Machine-learning estimates for known or invented materials

[ML-r²SCAN] LaPt4Zn6 (P-6m2), (0001) surface: work function φ = 3.9 eV
[ML-r²SCAN] hexagonal InTaN2 (P63/mmc, No. 194), (10-10)-oriented surface: work function φ = 4.1 eV